These calculated values have been blurred a little, so none is exact

Formula, Space group, System, Theory, Remark, Result
La2O3, P-3m1, "H migration by the interstitial mechanism, hexagonal, charge +1", approximate HSE, -, 2D migration barrier in the (0 0 1) plane 0.91 eV
fluorite-type calcium fluoride, -, "platinum interstitial migration, charge state 0", approximate HSE, -, migration barrier in all three dimensions 0.72 eV
bixbyite scandia, -, "molybdenum interstitial migration, charge state +2, unpaired electrons: 2", approximate r²SCAN, -, migration barrier in all three dimensions 2.73 eV
zinc telluride (ZnTe), -, "lithium interstitial migration, charge state +1", approximate r²SCAN, -, migration barrier in all three dimensions 0.22 eV
GaAs, F-43m, "H migration by the interstitial mechanism, zinc-blende, charge +1", approximate HSE, -, migration barrier in all three dimensions 0.6 eV
ordered zinc-blende In0.5Ga0.5As, -, "calcium interstitial migration, charge state +2", approximate r²SCAN, -, 2D migration barrier in the (0 0 1) plane 1.24 eV
zinc-blende boron arsenide, -, "tin interstitial migration, charge state +2", approximate r²SCAN, "r2SCAN's barrier changed by +1.13 eV from the smaller supercell to the larger, so it may not be converged in the cell's size; In r2SCAN the search met a form with two or more host atoms on other elements' sites, 2.9 eV under the path's top", migration barrier in all three dimensions 3.55 eV
zircon-type hafnium orthosilicate, -, "carbon interstitial migration, charge state +4", approximate r²SCAN, -, migration barrier along [0 0 1] 2.02 eV
bixbyite indium(III) oxide, -, "helium interstitial migration, charge state 0", approximate HSE, -, migration barrier in all three dimensions 1.09 eV
germanium (Ge), -, "V(Ge)-mediated In(Ge) diffusion, charge state -1", approximate HSE, "At the lowest form or the saddle a carrier is only weakly bound, and spreads over much of the supercell", migration barrier in all three dimensions 1.57 eV
garnet Y3Al5O12, -, "molybdenum interstitial migration, charge state +2, unpaired electrons: 2", approximate r²SCAN, -, migration barrier in all three dimensions 0.88 eV
MoS2, P63/mmc, "Co migration by the interstitial mechanism, bulk 2H, charge 0, unpaired electrons: 1", approximate r²SCAN, -, 2D migration barrier in the (0 0 1) plane 0.69 eV
iridium (Ir), -, V(Ir)-mediated Ta(Ir) diffusion, approximate r²SCAN, -, migration barrier in all three dimensions 2.41 eV
gold (Au), -, nitrogen interstitial migration, approximate r²SCAN, -, migration barrier in all three dimensions 0.69 eV
gallium(III) nitride (GaN), -, "nickel interstitial migration, charge state +2, unpaired electrons: 2", approximate r²SCAN, -, 2D migration barrier in the (0 0 1) plane 1.52 eV
ordered crystalline IGZO, -, "argon interstitial migration, charge state 0", approximate HSE, -, migration barrier along [0 1 0] 0.44 eV
Y2O3, Ia-3, "Ti migration by the interstitial mechanism, bixbyite, charge +2, unpaired electrons: 2", approximate r²SCAN, -, migration barrier in all three dimensions 2.38 eV
aluminum arsenide (AlAs), -, "calcium interstitial migration, charge state +2", approximate r²SCAN, -, migration barrier in all three dimensions 1.51 eV
SrTiO3, I4/mcm, "Au migration by the interstitial mechanism, tetragonal, charge +3", approximate r²SCAN, "r2SCAN's barrier changed by -0.31 eV from the smaller supercell to the larger, so it may not be converged in the cell's size", migration barrier in all three dimensions 2.92 eV
polar orthorhombic hafnia, -, "cobalt interstitial migration, charge state +3", approximate HSE, "At the highest saddle the closed shell isn't the lowest electronic state; If the spin changes on the way, to 4 unpaired electrons, the barrier in r2SCAN could be as low as 2.86 eV; If the spin changes on the way, to 4 unpaired electrons, the barrier in HSE06 could be as low as 2.84 eV; If the spin changes on the way, to 2 unpaired electrons, the barrier in r2SCAN in the smaller cell could be as low as 3.11 eV", migration barrier along [0 0 1] 3.96 eV
α-quartz silicon dioxide, -, "gallium interstitial migration, charge state +3", approximate HSE, -, migration barrier along [0 0 1] 0.53 eV
C54 titanium disilicide, -, boron interstitial migration, approximate r²SCAN, -, migration barrier along [1 1 0] 1.89 eV
α-quartz germania, -, "indium interstitial migration, charge state +1", approximate r²SCAN, "The lowest form's or the saddle's largest moves, in the smaller cell and then in HSE06, add up to over 0.8 Å, so HSE06's value is less sure", migration barrier along [0 0 1] 0.02 eV
magnesia (MgO), -, "gallium interstitial migration, charge state +1", approximate r²SCAN, -, migration barrier in all three dimensions 1.38 eV